Formula  Functional  Remark  Result
β-AlIn0.5Ga0.5O3/β-Al1.25In0.5Ga0.25O3 on β-AlGaO3(010)  an ML model of a dielectric-dependent hybrid + SOC  this method failed a lab check  conduction band offset Ec(β-Al1.25In0.5Ga0.25O3) − Ec(β-AlIn0.5Ga0.5O3) 0.4 eV
β-Al1.25In0.25Ga0.5O3/β-(Al0.625Ga0.375)2O3 heterojunction, pseudomorphic on β-Al0.25Ga1.75O3(−201)  an ML model of a dielectric-dependent hybrid + SOC  this method failed a lab check  conduction band offset Ec(β-Al1.25Ga0.75O3) − Ec(β-Al1.25In0.25Ga0.5O3) 0.3 eV
Ba0.5Ca0.5Hf0.25Ti0.75O3/AgNbO3 on KTaO3(001)  an ML model of a dielectric-dependent hybrid + SOC  this method failed a lab check  conduction band offset Ec(AgNbO3) − Ec(Ba0.5Ca0.5Hf0.25Ti0.75O3) -0.6 eV
β-(Al0.25Ga0.75)2O3/β-Al0.75In0.25GaO3 heterojunction, pseudomorphic on β-AlIn0.25Ga0.75O3(−201)  an ML model of a dielectric-dependent hybrid + SOC  this method failed a lab check  conduction band offset Ec(β-Al0.75In0.25GaO3) − Ec(β-Al0.5Ga1.5O3) 0.2 eV
SrGeO3/Ba0.5Sr0.5TiO3 heterojunction, pseudomorphic on LaInO3(001)  an ML model of a dielectric-dependent hybrid + SOC  this method failed a lab check  conduction band offset Ec(Ba0.5Sr0.5TiO3) − Ec(SrGeO3) 1.2 eV
β-(Al0.25Ga0.75)2O3/β-(In0.25Ga0.75)2O3 heterojunction, pseudomorphic on β-Al0.25Ga1.75O3(010)  an ML model of a dielectric-dependent hybrid + SOC  this method failed a lab check  conduction band offset Ec(β-In0.5Ga1.5O3) − Ec(β-Al0.5Ga1.5O3) -1.0 eV
β-(In0.25Ga0.75)2O3/β-Ga2O3 heterojunction, pseudomorphic on β-Al1.5In0.25Ga0.25O3(001)  an ML model of a dielectric-dependent hybrid + SOC  this method failed a lab check  conduction band offset Ec(β-Ga2O3) − Ec(β-In0.5Ga1.5O3) 0.4 eV
β-(In0.125Ga0.875)2O3/β-(Al0.375Ga0.625)2O3 heterojunction, pseudomorphic on β-In0.25Ga1.75O3(001)  an ML model of a dielectric-dependent hybrid + SOC  this method failed a lab check  conduction band offset Ec(β-Al0.75Ga1.25O3) − Ec(β-In0.25Ga1.75O3) 0.7 eV
La0.5Y0.5Sc0.75Lu0.25O3/BiGaO3 heterojunction, pseudomorphic on BiScO3(001)  an ML model of a dielectric-dependent hybrid + SOC  this method failed a lab check  conduction band offset Ec(BiGaO3) − Ec(La0.5Y0.5Sc0.75Lu0.25O3) -2.4 eV
K0.5Ag0.5SbO3/BiAl0.25Sc0.75O3 heterojunction, pseudomorphic on KNbO3(001)  an ML model of a dielectric-dependent hybrid + SOC  this method failed a lab check  conduction band offset Ec(BiAl0.25Sc0.75O3) − Ec(K0.5Ag0.5SbO3) 2.7 eV
K0.5Ag0.5NbO3/LaAl0.5Lu0.5O3 heterojunction, pseudomorphic on BiIn0.75Lu0.25O3(001)  an ML model of a dielectric-dependent hybrid + SOC  this method failed a lab check  conduction band offset Ec(LaAl0.5Lu0.5O3) − Ec(K0.5Ag0.5NbO3) 3.5 eV
BaSnO3/AgSbO3 heterojunction, pseudomorphic on Ba0.5Pb0.5SnO3(001)  an ML model of a dielectric-dependent hybrid + SOC  this method failed a lab check  conduction band offset Ec(AgSbO3) − Ec(BaSnO3) -1.2 eV
LaGaO3/K0.5Ag0.5Nb0.25Sb0.75O3 heterojunction, pseudomorphic on BaSnO3(001)  an ML model of a dielectric-dependent hybrid + SOC  this method failed a lab check  conduction band offset Ec(K0.5Ag0.5Nb0.25Sb0.75O3) − Ec(LaGaO3) -2.7 eV
β-(In0.25Ga0.75)2O3/β-Al0.5In0.25Ga1.25O3 heterojunction, pseudomorphic on β-AlGaO3(010)  an ML model of a dielectric-dependent hybrid + SOC  this method failed a lab check  conduction band offset Ec(β-Al0.5In0.25Ga1.25O3) − Ec(β-In0.5Ga1.5O3) 0.8 eV
PbTi0.25Ge0.75O3/KTa0.75Nb0.25O3 heterojunction, pseudomorphic on CaTiO3(001)  an ML model of a dielectric-dependent hybrid + SOC  this method failed a lab check  conduction band offset Ec(KTa0.75Nb0.25O3) − Ec(PbTi0.25Ge0.75O3) -0.3 eV
SrSn0.75Ge0.25O3/SrTi0.25Ge0.75O3 heterojunction, pseudomorphic on K0.5Ag0.5Ta0.75Sb0.25O3(001)  an ML model of a dielectric-dependent hybrid + SOC  this method failed a lab check  conduction band offset Ec(SrTi0.25Ge0.75O3) − Ec(SrSn0.75Ge0.25O3) 0.6 eV
Ca0.5Pb0.5TiO3/SrSnO3 heterojunction, pseudomorphic on PrScO3(001)  an ML model of a dielectric-dependent hybrid + SOC  this method failed a lab check  conduction band offset Ec(SrSnO3) − Ec(Ca0.5Pb0.5TiO3) 0.1 eV
NaTa0.25Nb0.75O3/La0.5Y0.5LuO3 heterojunction, pseudomorphic on CaHfO3(001)  an ML model of a dielectric-dependent hybrid + SOC  this method failed a lab check  conduction band offset Ec(La0.5Y0.5LuO3) − Ec(NaTa0.25Nb0.75O3) 3.6 eV
Y0.5Bi0.5LuO3/K0.5Ag0.5Ta0.25Nb0.75O3 heterojunction, pseudomorphic on CaHfO3(001)  an ML model of a dielectric-dependent hybrid + SOC  this method failed a lab check  conduction band offset Ec(K0.5Ag0.5Ta0.25Nb0.75O3) − Ec(Y0.5Bi0.5LuO3) -2.1 eV
La0.5Bi0.5YO3/SrHfO3 on LaScO3(001)  an ML model of a dielectric-dependent hybrid + SOC  this method failed a lab check  conduction band offset Ec(SrHfO3) − Ec(La0.5Bi0.5YO3) 1.1 eV
β-AlGaO3/β-Al1.5In0.5O3 on β-Al0.5Ga1.5O3(001)  an ML model of a dielectric-dependent hybrid + SOC  this method failed a lab check  conduction band offset Ec(β-Al1.5In0.5O3) − Ec(β-AlGaO3) -0.2 eV
β-Al1.25In0.5Ga0.25O3/β-(Al0.75Ga0.25)2O3 heterojunction, pseudomorphic on β-Al0.75In0.5Ga0.75O3(010)  an ML model of a dielectric-dependent hybrid + SOC  this method failed a lab check  conduction band offset Ec(β-Al1.5Ga0.5O3) − Ec(β-Al1.25In0.5Ga0.25O3) 0.9 eV
LaAlO3/PbTiO3 heterojunction, pseudomorphic on GdScO3(001)  an ML model of a dielectric-dependent hybrid + SOC  this method failed a lab check  conduction band offset Ec(PbTiO3) − Ec(LaAlO3) -1.9 eV
KNb0.75Sb0.25O3/NaTa0.5Sb0.5O3 heterojunction, pseudomorphic on KTaO3(001)  an ML model of a dielectric-dependent hybrid + SOC  this method failed a lab check  conduction band offset Ec(NaTa0.5Sb0.5O3) − Ec(KNb0.75Sb0.25O3) 1.3 eV
KTaO3/Y0.5Bi0.5ScO3 heterojunction, pseudomorphic on LaGa0.25Sc0.75O3(001)  an ML model of a dielectric-dependent hybrid + SOC  this method failed a lab check  conduction band offset Ec(Y0.5Bi0.5ScO3) − Ec(KTaO3) 1.3 eV
CaSnO3/KTa0.5Nb0.5O3 heterojunction, pseudomorphic on Ca0.5Pb0.5TiO3(001)  an ML model of a dielectric-dependent hybrid + SOC  this method failed a lab check  conduction band offset Ec(KTa0.5Nb0.5O3) − Ec(CaSnO3) -1.3 eV
β-Al0.5In0.25Ga1.25O3/β-(Al0.75Ga0.25)2O3 heterojunction, pseudomorphic on β-In0.25Ga1.75O3(−201)  an ML model of a dielectric-dependent hybrid + SOC  this method failed a lab check  conduction band offset Ec(β-Al1.5Ga0.5O3) − Ec(β-Al0.5In0.25Ga1.25O3) 0.8 eV
BaSnO3/CaSnO3 heterojunction, pseudomorphic on KNbO3(001)  an ML model of a dielectric-dependent hybrid + SOC  this method failed a lab check  conduction band offset Ec(CaSnO3) − Ec(BaSnO3) 1.0 eV
LaGa0.75Sc0.25O3/SrSn0.5Ti0.5O3 heterojunction, pseudomorphic on KNbO3(001)  an ML model of a dielectric-dependent hybrid + SOC  this method failed a lab check  conduction band offset Ec(SrSn0.5Ti0.5O3) − Ec(LaGa0.75Sc0.25O3) -1.3 eV
La0.5Y0.5Al0.25Sc0.75O3/NaSbO3 heterojunction, pseudomorphic on SrHfO3(001)  an ML model of a dielectric-dependent hybrid + SOC  this method failed a lab check  conduction band offset Ec(NaSbO3) − Ec(La0.5Y0.5Al0.25Sc0.75O3) -4.0 eV
PbHf0.75Ti0.25O3/PbZr0.5Sn0.5O3 heterojunction, pseudomorphic on SrTiO3(001)  an ML model of a dielectric-dependent hybrid + SOC  this method failed a lab check  conduction band offset Ec(PbZr0.5Sn0.5O3) − Ec(PbHf0.75Ti0.25O3) -0.1 eV
β-(Al0.125Ga0.875)2O3/β-ScInO3 heterojunction, pseudomorphic on β-Ga2O3(010)  an ML model of a dielectric-dependent hybrid + SOC  this method failed a lab check  conduction band offset Ec(β-ScInO3) − Ec(β-Al0.25Ga1.75O3) 0.0 eV